Surrogate-model predictions

Crystal & Symmetry & Case & Theory & Remark & Result \\
\hline
crystalline InGaZnO4, with Ga and Zn ordered in rows & - & F_O-P_Ga complex & ML-HSE06 & - & binding energy with pair and constituents neutral 0.43 eV \\
Al2O3 & C2/m & interstitial Cu diffusion, θ-phase, charge +2 & ML-estimated HSE06 & - & migration barrier 0.3 eV \\
tungstenite (WS2) & P63/mmc & one I atom in place of a host S atom as a nearest neighbour of the Y_W substitutional defect & surrogate HSE06 & - & association energy for I_S(+1) + Y_W(-1) → I_S–Y_W(0) 0.7 eV \\
cubic Sc2O3 & - & Mg substituting for Sc in the first coordination shell of a single Y atom replacing Sc & estimated HSE06 & shallow levels aren't counted & +1/0 level, VBM-referenced 0.69 eV \\
4H-SiC & P63mc & B on Si's site next to interstitial vanadium (V, which isn't a vacancy) & ML-HSE06 & shallow levels aren't counted & E(1+/0) - E_VBM 2.02 eV \\
SiGe, ordered as zinc blende (the real alloy is random) & - & complex of the Si monovacancy and C occupying one Ge site at nearest-neighbour separation & ML-HSE06 & - & neutral-state association energy 0.29 eV \\
Cu2O & - & W in interstitial configuration with charge +4, cuprite & surrogate HSE06 & - & migration barrier 1.1 eV \\
rhombohedral LaAlO3 & - & pair made of a Ca dopant on a La site and an interstitial vanadium atom & ML-predicted HSE06 & shallow levels aren't counted & triple donor level (3+/2+) above E_v 1.36 eV \\